Output of a DFT surrogate.

[an ML model of the study of a defect (r²SCAN+rVV10, against HSE06's band edges)] Ba10As2Se7 [No. 14], missing Se atom (remark: further charges may be stable): ΔEf of the defect at midgap under optimal growth conditions for its formation = -0.1 eV
[ML-r²SCAN+rVV10 with HSE06 band edges] BeZnSe2 [No. 122], missing Be atom, in the growth environment that most promotes this defect (remark: further charges may be stable): formation energy for EF in the middle of the band gap = 0.3 eV
[ML-r²SCAN+rVV10 with HSE06 band edges] AcBS3 [No. 33], substitutional N impurity at the S site, in the growth environment that most promotes this defect (remark: further charges may be stable): formation energy for EF in the middle of the band gap = 2.1 eV
[ML-r²SCAN with HSE06 band edges] Mg10Cd4SnTe16 [No. 28], substitutional Zn impurity at the Sn site, in the growth environment that most promotes this defect (remark: further charges may be stable): formation energy for EF in the middle of the band gap = 1.1 eV